# Output of a DFT surrogate for possibly hypothetical materials (not simulated directly)

With ML-r2SCAN meta-GGA, we obtain for hafnium dissolved at low concentration in Pt (Fm-3m) a dissolution energy from the elemental solute of -4.50 eV.

Calculations on a dilute Mo solute in Pd (Fm-3m) with ML-r2SCAN meta-GGA yield a dissolution energy from the elemental solute of -0.71 eV.